{"formula": "orthorhombic BiCuO3", "sg": "Pnma", "xc": "ML-r2SCAN", "shear modulus μ [GPa]": 30.0}
{"formula": "monoclinic Sr3Co(BO3)3", "sg": "Pm", "xc": "ML-HSE06", "estimated electronic band gap [eV]": 2.67}
{"formula": "orthorhombic LuNi2Rh", "sg": "Pnma", "case": "(110) face", "xc": "ML-PBEsol", "work function φ [eV]": 4.11}
{"formula": "Na2LiP3O6F6", "sg": "Cm", "xc": "ML-r²SCAN+rVV10", "hole effective mass mh* [mₑ]": 12.2}
{"formula": "hexagonal Sc6GaAs2", "sg": "P-62m", "xc": "ML-r2SCAN", "formation energy [eV/atom]": -0.91}
{"formula": "orthorhombic CdTiO3", "sg": "Pmc21", "xc": "ML-r²SCAN+U", "formation energy [eV/atom]": -2.56}
{"formula": "a-Si0.78La0.22O1.89", "xc": "ML-r²SCAN with HSE06's shift", "remark": "a learned potential made the glass; this method failed a lab check", "estimated Eg (Tauc) [eV]": 6.56}
{"formula": "monoclinic Y3HoFe3Ni6O15", "sg": "Cc", "case": "V(O) migration, ion charge: -2, path: the easiest", "xc": "ML-r²SCAN on a learned potential's paths", "diffusion energy barrier [eV]": 0.86}
{"formula": "orthorhombic La2NiF", "sg": "Amm2", "case": "(111) face", "xc": "ML-r2SCAN", "E_ads(N) from r2SCAN [eV]": -2.07}
{"formula": "Hg0.5Zn0.3125Mg0.1875Te/CdTe heterostructure on a (001) Zn0.1875Cd0.8125Te substrate", "xc": "ML-HSE06 + spin-orbit coupling", "remark": "this method failed a lab check", "valence-band edge of Hg0.5Zn0.3125Mg0.1875Te above that of CdTe [eV]": 0.14}
{"formula": "monoclinic P2S5", "sg": "Cc", "case": "substitutional F on the S site", "xc": "ML-r²SCAN with HSE06 band edges", "remark": "further charges may be stable", "(+/0) defect level above the top of the valence band [eV]": 1.27}
{"formula": "P6/mmm YbSi2(11-20) on P63/mmc Ru(0001)", "xc": "ML-r²SCAN+rVV10", "remark": "this method failed a lab check", "interfacial work of separation [J/m²]": 3.69}
{"formula": "LaAgSb2Se6 (2L)", "xc": "ML-r²SCAN+rVV10", "remark": "this method failed a lab check", "work of adhesion [J/m²]": 0.353}
{"formula": "orthorhombic CoNi14Al", "sg": "Amm2", "case": "(110) face", "xc": "ML-RPBE", "C adsorption energy (RPBE) [eV]": 1.85}
{"formula": "Sb impurity in HCP Co at T = 700 K", "xc": "ML-r2SCAN", "free energy of solute segregation to grain boundaries [eV]": -0.59}
{"formula": "hexagonal LaAuSb", "sg": "P63/mmc", "xc": "ML-r2SCAN", "ωp [eV]": 0.72}
{"formula": "monoclinic Ti2PoO6", "sg": "C2", "case": "absolute temperature 300 K", "xc": "ML-r2SCAN", "isotopically pure lattice thermal conductivity [W m-1 K-1]": 2.54}
{"formula": "monoclinic NbMo2O6", "sg": "Pc", "xc": "ML-r²SCAN+U and HSE06", "optical dielectric constant": 7.80}
{"formula": "Ge35In65 amorphous alloy", "xc": "ML-r²SCAN with HSE06's shift", "remark": "a learned potential made the glass; this method failed a lab check", "estimated Eg (Tauc) [eV]": 0.40}
{"formula": "Fm-3m Ag(100) on R-3m AgInO2(01-12)", "xc": "ML-r²SCAN+rVV10 with HSE06 band edges", "remark": "this method failed a lab check", "electron Schottky barrier [eV]": 0.04}
{"formula": "orthorhombic Mn7Ni3Te3O18", "sg": "Cmmm", "xc": "ML-r²SCAN+U", "remark": "without LO-TO splitting", "maximum zone-center phonon frequency (no LO-TO splitting) [cm⁻¹]": 715}
{"formula": "orthorhombic PbMn(SeO3)2", "sg": "Cmc21", "xc": "ML-r²SCAN+U", "remark": "without LO-TO splitting", "maximum zone-center phonon frequency (no LO-TO splitting) [cm⁻¹]": 812}
{"formula": "ReB2/Si(111) interface, with Se segregated at the interface", "xc": "ML-r2SCAN", "interface energy per unit area [J/m²]": 1.95}
{"formula": "La2InAsN4", "sg": "Cmc21", "xc": "ML-r2SCAN", "K0 [GPa]": 102}